Estimates, from a fitted model

# ML-estimated maximum zone-centre phonon frequency [THz]; ML-estimated bulk modulus [gigapascals]; ML-estimated volume per atom [Å³]; ML-estimated thermal conductivity [W/(m K)]; ML-estimated melting temperature T_m [K]
O₄TeZn: 24 162 11.24 10.7 1333
GdO₃Y: 19 144 14.51 2.88 2485
BaIrN₆Pt: 38 95 14.72 9.4 1307
O₃SmZn: 19 158 12.10 3.38 1766
As₂C: 24 36.0 17.84 25.0 926
Br₅Cs₃Pd: 6.6 11.4 40.4 0.61 758
Sc0.75Pr0.25: 6.1 47.6 27.0 9.9 1449
O₈RbTaV₂: 30 42.5 16.29 2.39 1436
Li₂Mo₂S₇: 16 21.1 21.6 2.41 847
Dy2RuCoO6 (space group Pnma): 19 176 11.47 2.57 1800
AlO₈V₄: 22 217 9.87 4.57 1940
Bi₆O₁₂W: 24 70 15.37 0.98 1218
CaIr₀.₂Rh₀.₈O₃: 20 168 11.29 3.10 1636
FeGeTe₃: 8.5 32.7 27.0 1.66 883
BClO: 48 10.4 18.66 5.2 379
HoNbS₄: 12 78 21.3 1.70 1615
LiBr₀.₇₉F₀.₂₁: 7.4 31.1 18.26 1.41 833
K₂O₄SiSr: 28 59 15.84 1.55 1623
AuMg₂N: 15 98 14.46 28.8 1390
elemental fluorine (space group Cmce): 34 3.89 15.27 2.34 75.6
GaAs₀.₆₂P₀.₃₈: 11 80 21.7 17.5 1440
Ta₀.₁₅Nb₂.₈₅In₂S₂: 12 108 19.00 3.60 1504
EuCr3WO10: 25 186 10.81 3.89 1807
AsRbS₂: 12 14.4 29.3 1.19 698
Sr9Er5O18: 19 107 15.91 1.79 2195
AgO₄VZn: 26 85 12.97 1.20 1106
Rh₁.₂₂₄Se₃Br₀.₈₁₆: 8.0 52 21.7 1.94 1013
AlH₈N₄Na: 100 25.3 9.58 2.33 610
Ca₃Co₃Ge₇O₂₂Sr₆: 25 91 14.55 1.75 1657
AsBi₄S₈ (space group R3m): 10 35.9 24.7 0.60 928
H₂O₂Sr: 120 31.8 11.96 8.1 1016
CuRbSi₂: 18 24.3 30.2 3.14 880